Estimates, from a fitted model

ML-estimated optical dielectric constant
In₅GaAs₆ | 12.1
GeP₂S₆ | 5.2
BaAl₂Au₂O₇ | 3.76
CuPb₃Se₈O₂₃ | 3.75
Sr₂PN₄ | 4.37
ZnSiTeSe₂ | 6.8
TbYO₃ | 3.87
RbLi₂Sb | 6.0